{"compound": "rhombohedral F6 Na8 S1", "space_group": "R-3, rhombohedral", "method": "ML-r²SCAN", "conduction-band effective mass along c [mₑ]": 0.51}
{"compound": "rhombohedral Ag1 Co1 F9 Ta1 Zn1", "space_group": "R-3, rhombohedral", "method": "ML-r2SCAN+U", "conduction-band effective mass along c [mₑ]": 1.57}
{"compound": "orthorhombic Li1 O8 U3", "space_group": "Amm2, orthorhombic", "method": "ML-r2SCAN+U", "conduction-band effective mass along c [mₑ]": 13.1}
{"compound": "monoclinic H4 N1 S4 Tc1", "space_group": "P21, monoclinic", "method": "ML-r2SCAN+rVV10", "conduction-band effective mass along c [mₑ]": 1.93}
{"compound": "tetragonal Ca1 Cl12 Ir1 Rb1 W1", "space_group": "I-4, tetragonal", "method": "ML-r2SCAN+rVV10", "conduction-band effective mass along c [mₑ]": 5.7}
{"compound": "hexagonal As4 In1 K3 Sr3", "space_group": "P63mc, hexagonal", "method": "ML-r2SCAN+rVV10", "conduction-band effective mass along c [mₑ]": 0.221}
{"compound": "rhombohedral Na1 Sc1 Te2", "space_group": "R3m, rhombohedral", "method": "ML-r2SCAN+rVV10", "conduction-band effective mass along c [mₑ]": 1.09}
{"compound": "orthorhombic As1 Ca1 Na1 O4", "space_group": "Pnma, orthorhombic", "method": "ML-r2SCAN+U", "conduction-band effective mass along c [mₑ]": 0.49}
{"compound": "orthorhombic Cu1 H5 Sr2", "space_group": "Ama2, orthorhombic", "method": "ML-r²SCAN", "conduction-band effective mass along c [mₑ]": 0.67}
{"compound": "tetragonal La1 Na2 O15 Ta5", "space_group": "P4/mbm, tetragonal", "method": "ML-r²SCAN", "conduction-band effective mass along c [mₑ]": 0.48}
{"compound": "monoclinic Ca2 Ga1 S5 Sc1", "space_group": "P21, monoclinic", "method": "ML-r²SCAN", "conduction-band effective mass along c [mₑ]": 0.98}
{"compound": "orthorhombic Ag1 K1 Mg1 S2", "space_group": "P212121, orthorhombic", "method": "ML-r2SCAN+rVV10", "conduction-band effective mass along c [mₑ]": 0.39}